# Values estimated by a neural network for known or invented materials

We ran ML-DFT-r2SCAN on K₃VO₄ in C2/c, #15 and found that its Fröhlich coupling constant α for electrons is 10.5.
We ran ML-DFT-HSE06 on Ba2Ca4Te9O24 in P-42m and found that its estimated E_gap with SO coupling is 4.03 eV.
When FeZrS in F-43m, #216 is calculated with ML-DFT-r2SCAN, the largest squared thickness coupling factor is 0.28 %.
We ran ML-DFT-HSE06 on Rb₄NaTa₅O₁₅ in Pm, #6 and found that its estimated E_g^dir (with SOC) is 3.87 eV.